Estimated by a model fitted to DFT

Formula & Symmetry & Case & Method & Remark & Result \\
\hline
α-quartz SiO2 & - & Ca at a site normally held by Si adjacent to the Si monovacancy & ML-HSE06 & - & Fermi-level-dependent binding energy at the conduction band's bottom -2.29 eV \\
o-HfO2 & Pca21 & Fe-on-Hf substitution immediately neighbouring a single Hf vacancy & ML-HSE06 & shallow levels aren't counted & transition level below conduction band (-5/-6) 2 eV \\
InGaZnO4 & P2/m & Al on In's site next to Li on Zn's site, an ordered alloy & ML-predicted HSE06 & - & energy released by the reaction Al_In(0) + Li_Zn(+1) → Al_In–Li_Zn(+1) 0.15 eV \\
alpha-BeO & - & P on O's site next to interstitial H & ML-HSE06 & shallow levels aren't counted & +2/0 level, VBM-referenced 1.69 eV \\
h-BN & - & C on B's site next to Sr on B's site & ML-estimated HSE06 & shallow levels aren't counted & location of ε(+2/+1) above the valence band edge 0.4 eV \\
antiferrodistortive SrTiO3 & - & chlorine on the oxygen site next to a tungsten atom occupying a strontium site & ML-HSE06 & shallow levels aren't counted & location of ε(+2/+1) above the valence band edge 3.16 eV \\
zinc-blende InP & - & Mo at a site normally held by In next to a single Li atom replacing In & ML-predicted HSE06 & - & Fermi-level-dependent binding energy at mid-gap 1.01 eV \\
C & Fd-3m & one N atom in an interstitial position directly beside O occupying one C site & ML-HSE06 & - & neutral-state association energy 4.41 eV \\
theta-Al2O3 & C2/m & complex of Mg substituting for Al and Sr in place of one Al atom & estimated HSE06 & - & binding energy with the Fermi level at mid-gap -0.46 eV \\
HfZrO4 & Pc & La_Zr-F_i pair, an ordered alloy & ML-predicted HSE06 & - & energy lowering upon pairing, La_Zr(0) + F_i(0) → La_Zr–F_i(0) 1.51 eV \\
zinc-blende ZnSe & - & nearest-neighbour pair of Ti substituting for Zn and the Se vacancy & ML-HSE06 & shallow levels aren't counted & -1/-2 thermodynamic level below the CBM 0.1 eV \\
2H-MoS2 & P63/mmc & Cr at an interstitial site next to one Se atom in place of a host S atom & surrogate HSE06 & - & binding energy (positive if they attract) (Fermi level at the valence band's top) -0.03 eV \\